These calculated values have been blurred a little, so none is exact

crystal; symmetry; system; functional; remark; result
θ-aluminum(III) oxide; -; V(Al)-mediated Be(Al) diffusion, charge state -4; approximate r2SCAN meta-GGA; The guest and the vacancy have formal charges of one sign, so they may repel, and be kept together only by the definition; migration barrier (along [0 1 0]) 2.24 eV
diamond cubic elemental silicon; -; gallium–sulfur defect pair (Ga(Si)–S(Si)); approximate HSE06 hybrid DFT; -; binding energy (positive if they attract) (between neutral defects) 2.1 eV
zinc blende indium monophosphide; -; magnesium–phosphorus defect pair (Mg(In)–P(In)); approximate HSE06 hybrid DFT; -; transition level above valence band (+1/0) 0.93 eV
wurtzite aluminium nitride; -; diffusion of interstitial zirconium, charge state +4; approximate HSE06 hybrid DFT; In r2SCAN a form with the displaced host atom further from the guest, or the host further rearranged, lies up to 0.6 eV below the lowest compact form; migration barrier (within the (0 0 1) plane) 1.81 eV
4H-carborundum; -; boron–scandium defect pair (B(Si)–Sc(Si)); approximate HSE06 hybrid DFT; -; transition level below conduction band (0/-1) 1.93 eV
bixbyite diindium trioxide; -; diffusion of interstitial palladium, charge state +2, unpaired electrons: 2; approximate r2SCAN meta-GGA; "The lowest form's or the saddle's largest moves, in the smaller cell and then in HSE06, add up to over 0.8 Å, so HSE06's value is less sure; If the spin changes on the way, to 0 unpaired electrons, the barrier in r2SCAN could be as low as 1.35 eV; If the spin changes on the way, to 0 unpaired electrons, the barrier in HSE06 could be as low as 1.25 eV"; migration barrier (in all three dimensions) 1.29 eV
monoclinic hafnium(IV) oxide; P2_1/c; lanthanum–tantalum defect pair (La(Hf)–Ta(Hf)); approximate HSE06 hybrid DFT; "the host may rearrange around La_Hf–Ta_Hf(+2); the host may rearrange around La_Hf(+1)"; binding energy (positive if they attract) (La_Hf(+1) + Ta_Hf(+1) → La_Hf–Ta_Hf(+2)) -0.16 eV
GaSb; F-43m; W migration by the interstitial mechanism, zinc-blende, charge 0; approximate r2SCAN meta-GGA; "At the highest saddle the closed shell isn't the lowest electronic state; If the spin changes on the way, to 2 unpaired electrons, the barrier in r2SCAN in the smaller cell could be as low as 1.24 eV; In r2SCAN, in the smaller cell, this record's own spin lies at only 1.50 eV at the highest saddle of the path with 2 unpaired electrons; If the spin changes on the way, to 4 unpaired electrons, the barrier in HSE06 could be as low as 1.10 eV"; migration barrier (in all three dimensions) 2.28 eV
2H-moly disulfide; -; chlorine–vacancy defect pair (Cl(S)–V(Mo)); approximate HSE06 hybrid DFT; -; transition level above valence band (0/-1) 0.18 eV
monoclinic indium gallium zinc oxide; P2/m; gallium–tungsten defect pair (Ga(Zn)–W(In)), modeled as an ordered alloy; approximate HSE06 hybrid DFT; -; binding energy (positive if they attract) (Ga_Zn(+1) + W_In(+2) → Ga_Zn–W_In(+3)) -0.58 eV
β-gallium sesquioxide; -; diffusion of interstitial sulfur, charge state +2; approximate r2SCAN meta-GGA; -; migration barrier (along [0 1 0]) 1.02 eV
HfZrO4; Pc; C on O's site next to La on Hf's site, an ordered alloy; approximate HSE06 hybrid DFT; -; transition level above valence band (-1/-3) 4.25 eV
cubic carbon; Fd-3m; aluminum–phosphorus defect pair (Al(C)–P(C)); approximate HSE06 hybrid DFT; -; binding energy (positive if they attract) (Al_C(+1) + P_C(+1) → Al_C–P_C(+2)) -1.19 eV
zinc blende aluminium arsenide; -; oxygen–vacancy defect pair (O(As)–V(As)); approximate HSE06 hybrid DFT; "the host may rearrange around O_As–v_As(0); O_As–v_As can rearrange into a lower defect"; binding energy (positive if they attract) (between neutral defects) 0.85 eV
rhombohedral lanthanum aluminium oxide; -; nitrogen–nitrogen defect pair (N(O)–N(O)); approximate HSE06 hybrid DFT; -; transition level above valence band (+4/+3) 1.2 eV
wurtzite ZnO; P63mc; Na on Zn's site next to interstitial Zn; approximate HSE06 hybrid DFT; "Na_Zn–Zn_i(+1) has rearranged away from the named sites; a level of Na_Zn may be missing"; binding energy (positive if they attract) (Fermi level at the conduction band's bottom) 2.03 eV
hexagonal boron nitride; -; silicon–silicon defect pair (Si(B)–Si(B)); approximate HSE06 hybrid DFT; -; transition level above valence band (+2/+1) 2.34 eV
2H-tungsten(IV) selenide; -; vacancy–hydrogen defect pair (V(Se)–H(i)); approximate HSE06 hybrid DFT; -; transition level above valence band (+1/0) 0.4 eV
hexagonal lanthanum sesquioxide; -; V(La)-mediated Al(La) diffusion, charge state -3; approximate r2SCAN meta-GGA; The lowest form's or the saddle's largest moves, in the smaller cell and then in HSE06, add up to over 0.8 Å, so HSE06's value is less sure; migration barrier (within the (0 0 1) plane) 1.7 eV
zinc blende gallium monoarsenide; F-43m; silicon–silicon defect pair (Si(Ga)–Si(Ga)); approximate HSE06 hybrid DFT; -; binding energy (positive if they attract) (between neutral defects) -0.59 eV
wurtzite BeO; P63mc; vacancy of Be next to a vacancy of Be; approximate HSE06 hybrid DFT; v_Be–v_Be can rearrange into a lower defect; binding energy (positive if they attract) (v_Be(0) + v_Be(0) → v_Be–v_Be(0)) 0.89 eV
cuprite (red copper oxide); -; chlorine–nitrogen defect pair (Cl(O)–N(O)); approximate HSE06 hybrid DFT; "Cl_O–N_O(-1) has rearranged away from the named sites; Cl_O–N_O can rearrange into a lower defect"; binding energy (positive if they attract) (Cl_O(0) + N_O(-1) → Cl_O–N_O(-1)) 1.2 eV
hcp elemental ruthenium; -; diffusion of interstitial oxygen; approximate r2SCAN meta-GGA; -; migration barrier (along [0 0 1]) 0.88 eV
wurtzite gallium mononitride; -; beryllium–beryllium defect pair (Be(Ga)–Be(Ga)); approximate HSE06 hybrid DFT; -; transition level above valence band (-1/-2) 1.13 eV
alpha-quartz silicon(IV) oxide; -; magnesium–nitrogen defect pair (Mg(Si)–N(O)); approximate HSE06 hybrid DFT; Mg_Si–N_O can rearrange into a lower defect; transition level above valence band (+1/0) 1.98 eV
monoclinic zirconium(IV) oxide; -; nitrogen–vacancy defect pair (N(O)–V(O)); approximate HSE06 hybrid DFT; -; binding energy (positive if they attract) (N_O(+2) + v_O(+2) → N_O–v_O(+4)) -0.12 eV
ordered zinc blende InGaAs2; -; diffusion of interstitial carbon, charge state 0, unpaired electrons: 2; approximate r2SCAN meta-GGA; "The search reached its limit of time before it had tried every likely hop, so a lower path is likelier than usual; In r2SCAN, with 0 unpaired electrons, a form that isn't compact lies up to 0.2 eV below the one that the barrier counts from; In r2SCAN, at the highest saddle, a mostly filled level lies 0.22 eV above the host's conduction edge, so with that method's gap the defect may not hold this charge there; In HSE06 the form with 0 unpaired electrons is 0.08 eV lower, and its own barrier is 0.68 eV"; migration barrier (within the (0 0 1) plane) 0.41 eV
rutile germanium(IV) oxide; -; silicon–vacancy defect pair (Si(Ge)–V(O)); approximate HSE06 hybrid DFT; -; binding energy (positive if they attract) (Fermi level at the valence band's top) 0.31 eV
β-trisilicon tetranitride; -; germanium–vacancy defect pair (Ge(Si)–V(N)); approximate HSE06 hybrid DFT; -; transition level above valence band (+1/0) 2.65 eV
fcc elemental rhodium; -; V(Rh)-mediated Ag(Rh) diffusion; approximate r2SCAN meta-GGA; -; migration barrier (in all three dimensions) 1.66 eV
zinc blende ZnS; -; V(Zn)-mediated Sc(Zn) diffusion, charge state -1; approximate r2SCAN meta-GGA; -; migration barrier (in all three dimensions) 1.09 eV
alpha-tin(II) oxide; P4/nmm; potassium–vacancy defect pair (K(Sn)–V(Sn)); approximate HSE06 hybrid DFT; -; binding energy (positive if they attract) (Fermi level at the valence band's top) -0.22 eV